V3CrIn2N2 (P3m1) | ML-DFT (r2SCAN) | product of electrical resistivity ρ and carrier mean free path λ 25.4 ×10⁻¹⁶ Ω m²
CdS2SeZn2 (Cmc21) | ML-r²SCAN+rVV10 | F_vib(1000 K) -394 meV per atom
Cr2La2PtSb2 (I4/mmm) | ML-r²SCAN+rVV10 | optical absorption per unit volume of a small spherical particle in water between 700 and 1350 nm 5.63 μm²/μm³
Be9P7Y (Im-3) | ML-DFT (r2SCAN) | hydrostatic pressure coefficient of the energy gap -15 meV/GPa
Zn2GeTe4 (I-4) | ML-r²SCAN shifted to the HSE06 gap | refractive index n_c at 589 nm 3.74
Fe2ZnS3 (P21/m) | ML-r²SCAN+rVV10 | spin polarization of the density of states at the Fermi level -18 %
V2RuPt (Cmmm) | ML-DFT (r2SCAN) (remark: probably metallic, and in good metals electrons carry most of the heat) | glass limit of κ_lat 1.18 W/mK
MgAt2 (P-3m1) | ML-DFT (r2SCAN) | r2SCAN-calculated gap in the absence of spin-orbit effects 2.98 eV